Estimates, from a fitted model

# ML-estimated C_44 [GPa]; ML-estimated formation enthalpy per atom [eV per atom]; ML-estimated total thermal conductivity [W/(m K)]; ML-estimated bulk modulus [gigapascals]
InAlCo₂: 104 -0.25 54 153
Sb₃.₂₉P₀.₇₁: 28.0 -0.01 7.5 40.1
ZrScTi: 34.3 -0.08 14 78
Rb₂AgBi₂Br₉: 7.1 -1.07 0.25 15.3
La₀.₅₉Yb₀.₄₁: 19.0 -0.06 6.3 21.0
Hf₀.₈Y₀.₂O₁.₉₀₉: 79 -3.86 2.1 184
Er₂Zr₂O₇: 92 -3.84 1.9 171
Sm₀.₈₉Y₀.₁₁S: 30.9 -2.28 16 66
BiCl₆NaRb₂: 9.5 -1.73 0.51 19.5
CsFeO2: 24.7 -1.79 3.1 59
Ce0.5Ho0.5: 24.8 -0.06 10 29.3
La3YbAsI9O31: 26.3 -1.31 1.4 47.3
Pd₅₄Mn₂₃Al₂₃: 81 -0.66 35 140
PbMg0.5Nb0.5O3: 72 -2.23 1.6 115
Fe₂RuC: 38.9 0.04 14 212
Ti₀.₃Ni₁.₇: 104 -0.28 30 197